Estimates, from a fitted model

# ML-estimated C_12 [GPa]; ML-estimated thermal conductivity κ [W m⁻¹ K⁻¹]; ML-estimated volume per atom [Å³]
Gd₃Ga₂SnRu₃, 68 9.2 19.9
CrNiSe, 65 2.71 14.8
Mn₃MgNb₂O₉, 121 2.53 11.4
Ce₄Ir₃, 56 1.61 24
Zr₂In₃As₃Se₂S₁₄, 15.8 1.05 24
Mo₃Sb₅.₆Te₁.₄, 73 3.86 23
KCl0.8Br0.2, 7.3 3.64 32
ZrPd2, 165 17.7 16.8
V₀.₉₀₁₆Ru₀.₀₁₈₄Nb₀.₉₂O₄, 112 2.61 12.8
VAlO₄, 90 4.45 11.5
LaLi₂, 15.5 13.1 27
Pt0.8Ir0.2, 233 45.6 14.9
Cr₀.₁Fe₀.₉, 90 25.8 12.0
K₀.₃Na₁.₇O₂, 33.3 2.09 13.4
Rb₂AgBiCl₆, 20.9 0.433 30
Ga₂SeO₂, 42.2 5.8 16.9
Sn₃.₂Se₀.₈P₂.₆₅, 34.1 12.1 23
Cs₂SCl₆, 8.9 0.67 30
MnSn₄Ge [I4₁/amd], 36.4 10.3 22
Si₂Rh [P6₂22], 150 34.6 14.4
Y₀.₉₅Sc₀.₀₅Be₁₃, 12.3 56 9.6
Pr₃ZrFe₃, 37.3 2.49 22
EuIn5Ir, 44.0 31.3 23
Br₀.₅₆Cl₀.₄₄Rb [Fm3̄m], 6.4 2.03 39